Q: What does ML-r2SCAN+rVV10 give for InSe(0001) (P-6m2) covered by cubic CsBr(110) (remark: this method failed a lab check)?
A: The work of separation is 0.21 J/m².

Q: What does ML-r2SCAN give for glassy Si–P–O–N (29.6 at.% Si, 8.8 at.% P, 22.2 at.% O and 39.4 at.% N) (remark: a learned potential made the glass)?
A: The static dielectric constant is 6.97.

Task: estimate the ML-r2SCAN result for glassy WNiB (atomic ratio W:Ni:B = 33:24:43) (remark: a learned potential made the glass).
Answer: density 12.68 g/cm³

Task: estimate the ML-r2SCAN+rVV10 result for the neutral V_Sn defect in ZnGa6SnAs8 (F-43m, #216) (under tin-rich conditions).
Answer: formation energy 2.91 eV